Surrogate-model predictions for real and hypothetical materials (not calculations):

At the ML-r2SCAN with HSE06 band edges level, VIr3 on GaSb(001) (remark: this method failed a lab check) shows a barrier height ΦBn of 0.47 eV.
At the ML-r2SCAN with HSE06 band edges level, an iridium/O-terminated diamond(001) Schottky junction (remark: this method failed a lab check) shows a barrier height ΦBn of 2.84 eV.